Estimates for ideal, clean interfaces

surrogate r2SCAN+rVV10 run on cubic lead sulfide (111) covered by cubic CoGa(110) (remark: this method failed a lab check: work of separation) finished: work of separation = 0.84 J/m²
surrogate r2SCAN+rVV10 run on orthorhombic Ta₅B₆(010) covered by tetragonal Zr₂Ni(101) finished: work of separation = 4.78 J/m²
surrogate r2SCAN+rVV10 run on rhombohedral cesium dichloroiodide (112̄0) covered by tetragonal barium trisulfide (100) finished: work of separation = 0.29 J/m²
surrogate r2SCAN+rVV10 run on orthorhombic lanthanum yttrium oxide (100) covered by NaCl-type indium monotelluride (100) (remark: this method failed a lab check: work of separation) finished: work of separation = 0.74 J/m²
surrogate r2SCAN+rVV10 run on CuPd(110) on SrO-ended SrTiO3(001) (cubic perovskite structure) (remark: this method failed a lab check: a work of adhesion's change between two substrates) finished: work of separation = 1.04 J/m²
surrogate r2SCAN+rVV10 run on tetragonal KAgO(101) covered by hexagonal potassium phosphide (101̄0) finished: work of separation = 0.47 J/m²
surrogate r2SCAN+rVV10 run on rhombohedral neodymium aluminate (112̄0) covered by rhombohedral gallium oxide (011̄2) finished: work of separation = 1.54 J/m²
surrogate r2SCAN+rVV10 run on P63/mmc Os(10-10) on P42/mnm TaO2(110) finished: work of separation = 2.54 J/m²